Machine-learning estimates, not calculations

Si(100) deposited on AgScSe2(10-14) by ML-r²SCAN+rVV10 => work of separation 1.8 J/m²
SrPd2(100) deposited on LaMg2(100) by ML-r²SCAN+rVV10 => work of separation 2.5 J/m²
CaO2H2(0001) deposited on Zn2SnO4(101) [spinel (111)] by ML-r²SCAN+rVV10 => work of separation 1 J/m²
Ti3InN(111) deposited on BaZrO3(100) by ML-r²SCAN+rVV10 (remark: this method failed a lab check: work of separation) => work of separation 1.9 J/m²
MoN(11-20) deposited on NbIr3(111) by ML-r²SCAN+rVV10 => work of separation 4.5 J/m²
Ru(0001) deposited on Nb3Pt(111) by ML-r²SCAN+rVV10 => work of separation 5.2 J/m²
Th2N2Te(103) deposited on SnS(100) by ML-r²SCAN+rVV10 => work of separation 0.6 J/m²
Ho(10-11) deposited on BaCO3(001) by ML-r²SCAN+rVV10 (remark: this method failed a lab check: work of separation) => work of separation 1.1 J/m²
MoP2(010) deposited on CaZn2P2(10-11) by ML-r²SCAN+rVV10 (remark: this method failed a lab check: work of separation) => work of separation 0.7 J/m²
LiPd(10-11) deposited on Co2MnAl(111) by ML-r²SCAN+rVV10 => work of separation 3.2 J/m²
Ta2C(01-11) deposited on KLaO2(0001) by ML-r²SCAN+rVV10 (remark: this method failed a lab check: work of separation) => work of separation 0.4 J/m²
NbPd3(112) deposited on V2GaC(10-10) by ML-r²SCAN+rVV10 => work of separation 2.6 J/m²
TaO2(101) deposited on TiSi2(001) [Fddd] by ML-r²SCAN+rVV10 => work of separation 2.7 J/m²
Cmcm NiB(111) on P-3m1 Pr2O2S(0001) by ML-r²SCAN+rVV10 (remark: this method failed a lab check: work of separation) => work of separation 1.2 J/m²
P-6m2 NbN(10-11) on P63/mmc Ru(10-11) by ML-r²SCAN+rVV10 => work of separation 4.6 J/m²
AuSn4(001) deposited on Bi2Te3(0001) by ML-r²SCAN+rVV10 (remark: this method failed a lab check: work of separation) => work of separation 0.4 J/m²
TiTe2(0001) deposited on RbHoSe2(0001) by ML-r²SCAN+rVV10 (remark: this method failed a lab check: work of separation) => work of separation 0.3 J/m²
TiW(100) [bcc (100)] deposited on Ti8C5(0001) by ML-r²SCAN+rVV10 => work of separation 4.8 J/m²
Ti2AlC(0001) deposited on 1T'-MoTe2(001) by ML-r²SCAN+rVV10 => work of separation 2.3 J/m²
MnAs(10-11) deposited on V3Sb(100) by ML-r²SCAN+rVV10 => work of separation 3 J/m²
IrSi(011) deposited on MgSe(100) by ML-r²SCAN+rVV10 (remark: this method failed a lab check: work of separation) => work of separation 0.7 J/m²
Au(001) on Mo2N(101) (anti-anatase structure) by ML-r²SCAN+rVV10 (remark: this method has passed no lab check, and failed one on pairs that react) => work of separation 2.5 J/m²
Fm-3m Al(100) on Pna21 BeSiN2(100) by ML-r²SCAN+rVV10 (remark: this method failed a lab check: work of separation) => work of separation 2.1 J/m²
Li2O(111) deposited on PdF4(110) by ML-r²SCAN+rVV10 => work of separation 1.4 J/m²